crystal & theory & remark & ΔE_form [eV per atom] \\
\hline
amorphous Si77La18Sc5 oxide & ML-r2SCAN & a learned potential made the glass & -3.09 \\
As60Se26Si8Ge6 glass & ML-r2SCAN+D3 & a learned potential made the glass & -0.01 \\
amorphous Si52La37Sc11 oxynitride with 20% N & ML-r2SCAN & a learned potential made the glass & -2.94 \\
amorphous Si26Ge24Te50 & ML-r2SCAN+D3 & a learned potential made the glass & 0.07 \\
Mg0.55Si0.29La0.16O1.23N0.09 glass & ML-r2SCAN & a learned potential made the glass & -2.93 \\
SiO2-MgO-Al2O3 glass (molar ratio 48.6:40.9:10.5) & ML-r2SCAN & a learned potential made the glass & -2.96 \\
Se60As15Si15Te10 glass & ML-r2SCAN+D3 & a learned potential made the glass & -0.16 \\
amorphous Mg51Sb49 oxide & ML-r2SCAN & a learned potential made the glass & -2.31 \\